All values below are estimates from a machine-learned model of what the named method would give, not calculations or measurements. Some random noise has been added.

In this work, the relaxed work of separation (cost per unit area of detaching the film, with the impurity on the more favourable face) for Ni₂Si(210) covered first with 6.4 atoms of H per square nanometre and then with Au(111) (remark: not checked against measurements) at the ML-r²SCAN level is 1.4 J m-2.
The ML-r2SCAN+rVV10 value of the relaxed work of adhesion for the interface between Sn(100) and Nb-terminated Nb₂AlC(0001) containing a sheet density of 9.0e14 C atoms per cm² (remark: this method has passed no lab check, and failed one on pairs that react) is about 1.98 J m-2.
For WSi₂(001) covered first with 1.83 ML of Cr and then with K(110) (remark: not checked against measurements), the film-substrate work of separation (including relaxation, with the impurity remaining on the surface where it is more stable) expected from ML-r²SCAN is 0.7 J m-2.
Estimated relaxed film-substrate work of separation for the interface between Sn(100) and β-gallia-structured Ga₂O₃(100) containing 2.4e14 F atoms per square centimetre (remark: this method failed a lab check: a work of adhesion's change between two substrates) (ML-r2SCAN+rVV10): 0.4 J m-2.
Checked the ML-r²SCAN relaxed separation work for the interface between Zn(0001) and Ti-terminated Ti₂AlC(0001) containing an amount of F equivalent to 3/4 ML (remark: not checked against measurements) and got 0.02 J m-2.
